Estimates for ideal, clean interfaces

formula  theory  remark  result
TiSi2(010) (Fddd) on a BaGeO3(001) (P212121) substrate  ML-predicted r²SCAN+rVV10  this method failed a lab check: work of separation  separation work 0.9 J m-2
SiC(110) (zinc blende structure)/Cr(110) interface  ML-predicted r²SCAN+rVV10  this method failed its lab check  ideal work of separation (W_sep) 3.8 J m-2
W2B(211) (I4/mcm) on a LaH2(110) (Fm-3m) substrate  ML-predicted r²SCAN+rVV10  -  separation work 2 J m-2
I4/mmm In(101) on P6222 TaGe2(10-10)  ML-predicted r²SCAN+rVV10  -  separation work 1.9 J m-2
BaTiO3(11-20) (R3m) on a MoO3(100) (Pnma) substrate  ML-predicted r²SCAN+rVV10  -  separation work 0.4 J m-2
GeSe(001) (Pnma) on a BiFeO3(11-20) (R3c) substrate  ML-predicted r²SCAN+rVV10  -  separation work 0.6 J m-2
Au(111) (Fm-3m) on a NaErS2(0001) (R-3m) substrate  ML-predicted r²SCAN+rVV10  this method failed a lab check: work of separation  separation work 0.5 J m-2
MgAu(111) (Pm-3m) on an IrO2(100) (P42/mnm) substrate  ML-predicted r²SCAN+rVV10  -  separation work 2.7 J m-2
CuAl(11-2) (C2/m) on a Hf2Si(101) (I4/mcm) substrate  ML-predicted r²SCAN+rVV10  -  separation work 3.4 J m-2
CuS(0001) (P63/mmc) on a La2BiO2(101) (I4/mmm) substrate  ML-predicted r²SCAN+rVV10  -  separation work 1.6 J m-2
ZrC(001) (rock salt structure)/Au(001) interface  ML-predicted r²SCAN+rVV10  this method has passed no lab check, and failed one on pairs that react  ideal work of separation (W_sep) 2.1 J m-2
Fdd2 PdF4(110) on P63/mmc WSe2(0001)  ML-predicted r²SCAN+rVV10  -  separation work 0.5 J m-2
SrMg(111) (Pm-3m) on a LiZn(111) (Fd-3m) substrate  ML-predicted r²SCAN+rVV10  -  separation work 1.3 J m-2
NiSi(011) (Pnma) on a GaN(10-10) (P63mc) substrate  ML-predicted r²SCAN+rVV10  this method failed a lab check: work of separation  separation work 2.9 J m-2
R-3c LaCuO3(01-12) on Pbcn CaNb2O6(100)  ML-predicted r²SCAN+rVV10  this method failed a lab check: work of separation  separation work 1.4 J m-2
CuPd(110) on TiAl-ended Ti3AlN(111) (antiperovskite structure)  ML-predicted r²SCAN+rVV10  this method has passed no lab check, and failed one on pairs that react  ideal work of separation (W_sep) 4.4 J m-2
YCuO2(10-10) (P63/mmc) on a PrN(100) (Fm-3m) substrate  ML-predicted r²SCAN+rVV10  -  separation work 1.1 J m-2
YGe3(001) (Cmcm) on an Y2BiO2(101) (I4/mmm) substrate  ML-predicted r²SCAN+rVV10  -  separation work 1.1 J m-2
P-3m1 Ni2In3(01-11) on Im-3m Mo(110)  ML-predicted r²SCAN+rVV10  -  separation work 3.2 J m-2
YAg(100) (Pm-3m) on a Ba3SiO5(001) (I4/mcm) substrate  ML-predicted r²SCAN+rVV10  this method failed a lab check: work of separation  separation work 1.3 J m-2
WSi2(110) (I4/mmm) on a ScSe(100) (Fm-3m) substrate  ML-predicted r²SCAN+rVV10  -  separation work 1.9 J m-2
CoPt(100) (P4/mmm) on a Ga2AsP(112) (P-4m2) [zincblende (110)] substrate  ML-predicted r²SCAN+rVV10  this method failed a lab check: work of separation  separation work 2.4 J m-2
Rb2PtCl6(111) (Fm-3m) on an AlN(0001)B (P63mc) substrate  ML-predicted r²SCAN+rVV10  -  separation work 0.9 J m-2
Pnma GeS(100) on I4/mcm RbN3(001)  ML-predicted r²SCAN+rVV10  -  separation work 0.2 J m-2